Estimated by a model fitted to DFT

## zinc-blende InP (space group F-43m), Mo occupying one In site with N occupying one P site as its nearest neighbour
ML-predicted HSE06 results
binding energy (positive if they attract) (Fermi level at the conduction band's bottom): 0.41 eV